Predictions of a model fitted to DFT for possibly hypothetical materials.

Compound  Symmetry  Theory  εs
ordered Ba0.5Ca1.5Si  Pmc2_1  ML-DFT-r2SCAN  27.7